Machine-learning estimates, not calculations

estimated HSE06 run on 2H-WS2 (space group P63/mmc), Be on W's site next to O on S's site (remark: shallow levels aren't counted) finished: E(-1/-2) - E_VBM = 0.62 eV
ML-estimated HSE06 run on CuAu-I ordered In₀.₅Ga₀.₅As (space group #115), complex formed by a Ga vacancy and a Na-for-In substitution (V_Ga–Na_In), atomically ordered alloy (remark: shallow levels aren't counted) finished: E(-1/-2) - E_VBM = 0.51 eV
ML-estimated HSE06 run on elemental silicon, complex formed by an interstitial N atom and a substitutional Ga dopant (Nᵢ–Ga_Si) finished: E_b (neutral defects, positive means attraction) = 1.43 eV
estimated HSE06 run on hafnon (hafnium(IV) silicate), complex formed by an interstitial F atom and an Y-for-Si substitution (Fᵢ–Y_Si) finished: E_b ((Y_Si-Fᵢ)⁺² from Y_Si⁺¹ + Fᵢ⁺¹, positive means attraction) = 1.11 eV
ML-predicted HSE06 run on monoclinic gallium sesquioxide, complex formed by an interstitial Mn atom and an interstitial C atom (Mnᵢ–Cᵢ) finished: E_b ((Cᵢ-Mnᵢ)⁺³ from Cᵢ⁺¹ + Mnᵢ⁺², positive means attraction) = -0.37 eV
ML-predicted HSE06 run on baddeleyite (zirconium(IV) oxide), complex formed by an interstitial F atom and a Te-for-O substitution (Fᵢ–Te_O) finished: E_b ((Te_O-Fᵢ)⁺⁶ from Te_O⁺⁶ + Fᵢ⁰, positive means attraction) = 1.55 eV
estimated HSE06 run on theta-aluminum(III) oxide, complex formed by a Na-for-Al substitution and a Li-for-Al substitution (Na_Al–Li_Al) finished: E_b (Fermi level at the conduction band minimum, positive means attraction) = -1.81 eV
estimated HSE06 run on β-trisilicon tetranitride, complex formed by a Zr-for-Si substitution and a Zn-for-Si substitution (Zr_Si–Zn_Si) finished: E_b (neutral defects, positive means attraction) = 0.41 eV
surrogate HSE06 run on polar orthorhombic hafnium(IV) oxide (space group #29), complex formed by a Si-for-Hf substitution and a Sc-for-Hf substitution (Si_Hf–Sc_Hf) (remark: shallow levels aren't counted) finished: E(+2/+1) - E_VBM = 0.51 eV
estimated HSE06 run on gallium mononitride, complex formed by an interstitial Cr atom and an interstitial Be atom (Crᵢ–Beᵢ) finished: E_b (Fermi level at the conduction band minimum, positive means attraction) = 1.03 eV
estimated r2SCAN run on orthorhombic nickel monosilicide (space group #62), V_Si-mediated Ag_Si diffusion finished: migration barrier = 1.8 eV
ML-predicted HSE06 run on alpha-quartz SiO2 (space group P3221), C on O's site next to Sr on Si's site finished: E_b ((C_O-Sr_Si)⁻² from C_O⁰ + Sr_Si⁻², positive means attraction) = 0.29 eV
estimated HSE06 run on boron nitride (space group #216), complex formed by a Sc-for-B substitution and a Mg-for-B substitution (Sc_B–Mg_B) finished: E_b ((Mg_B-Sc_B)⁻¹ from Mg_B⁻¹ + Sc_B⁰, positive means attraction) = -0.11 eV
ML-HSE06 run on ordered Hf₀.₅Zr₀.₅O₂ (space group #7), complex formed by a native Hf interstitial and a Na-for-Zr substitution (Hfᵢ–Na_Zr), atomically ordered alloy (remark: shallow levels aren't counted) finished: E(-1/-2) - E_VBM = 4.98 eV
ML-predicted HSE06 run on aluminium nitride, complex formed by a Sn-for-Al substitution and an As-for-N substitution (Sn_Al–As_N) finished: E_b (Fermi level in the middle of the gap, positive means attraction) = 0.24 eV
ML-predicted HSE06 run on zinc-blende Si₀.₅Ge₀.₅, complex formed by a P-for-Si substitution and an O-for-Si substitution (P_Si–O_Si), atomically ordered alloy finished: E_b ((O_Si-P_Si)⁺¹ from O_Si⁰ + P_Si⁺¹, positive means attraction) = 0.45 eV
ML-HSE06 run on zinc monoxide, complex formed by a Sb-for-Zn substitution and a Mg-for-Zn substitution (Sb_Zn–Mg_Zn) finished: E_b ((Mg_Zn-Sb_Zn)⁺¹ from Mg_Zn⁰ + Sb_Zn⁺¹, positive means attraction) = 0.05 eV
surrogate HSE06 run on indium monophosphide, complex formed by a Zn-for-In substitution and an As-for-In substitution (Zn_In–As_In) finished: E_b ((As_In-Zn_In)⁰ from As_In⁺¹ + Zn_In⁻¹, positive means attraction) = 0.33 eV
estimated r2SCAN run on rutile germanium(IV) oxide (space group #136), S interstitial migration, doubly negative finished: migration barrier = 0.67 eV
ML-HSE06 run on 4H-SiC (space group P63mc), F on C's site next to Te on Si's site (remark: shallow levels aren't counted) finished: E_CBM - E(+3/+2) = 1.81 eV
ML-estimated HSE06 run on anatase titanium(IV) oxide, complex formed by an interstitial Na atom and a Ga-for-Ti substitution (Naᵢ–Ga_Ti) finished: E_b (neutral defects, positive means attraction) = 3.2 eV
surrogate HSE06 run on tetragonal strontium titanium trioxide, complex formed by a Mn-for-Sr substitution and a Lu-for-Ti substitution (Mn_Sr–Lu_Ti) (remark: shallow levels aren't counted) finished: E(-1/-2) - E_VBM = 2.98 eV
surrogate r2SCAN run on NiSi2 (space group Fm-3m), C migration by the vacancy mechanism, fluorite-type, on Ni's site, paired with a vacancy of Ni finished: migration barrier = 2.57 eV
surrogate HSE06 run on indium gallium zinc oxide (space group #10), complex formed by an interstitial F atom and a Ba-for-In substitution (Fᵢ–Ba_In), atomically ordered alloy (remark: shallow levels aren't counted) finished: E(0/-1) - E_VBM = 1.06 eV
estimated HSE06 run on germanium, complex formed by an interstitial Li atom and an interstitial Cr atom (Liᵢ–Crᵢ) finished: E_b (neutral defects, positive means attraction) = 0.41 eV
ML-HSE06 run on hexagonal lanthanum sesquioxide, complex formed by an interstitial F atom and a Sr-for-La substitution (Fᵢ–Sr_La) finished: E_b ((Sr_La-Fᵢ)⁰ from Sr_La⁰ + Fᵢ⁰, positive means attraction) = 0.84 eV
ML-HSE06 run on zinc-blende boron monoarsenide, complex formed by an interstitial Cr atom and a Zr-for-B substitution (Crᵢ–Zr_B) finished: E_b ((Zr_B-Crᵢ)⁰ from Zr_B⁺¹ + Crᵢ⁰ + e⁻, positive means attraction) = 0.49 eV
ML-estimated HSE06 run on bixbyite diindium trioxide (space group #206), complex formed by a Re-for-In substitution and a Hf-for-In substitution (Re_In–Hf_In) finished: E_b ((Hf_In-Re_In)⁺³ from Hf_In⁺¹ + Re_In⁺², positive means attraction) = -0.58 eV
surrogate HSE06 run on 2H-WSe2 (space group P63/mmc), Se on W's site next to a vacancy of Se (remark: shallow levels aren't counted) finished: E(0/-1) - E_VBM = 0.74 eV
ML-HSE06 run on bixbyite scandium sesquioxide, complex formed by an interstitial Li atom and a K-for-Sc substitution (Liᵢ–K_Sc) (remark: shallow levels aren't counted) finished: E_CBM - E(+1/-1) = 4.46 eV
ML-predicted HSE06 run on zinc-blende GaAs (space group F-43m), interstitial Fe next to interstitial Fe finished: E_b ((Feᵢ-Feᵢ)⁰ from Feᵢ⁰ + Feᵢ⁰, positive means attraction) = 0.28 eV
ML-predicted HSE06 run on rutile SnO2 (space group P42/mnm), Ti on Sn's site next to a vacancy of O (remark: shallow levels aren't counted) finished: E(+2/+1) - E_VBM = 2.65 eV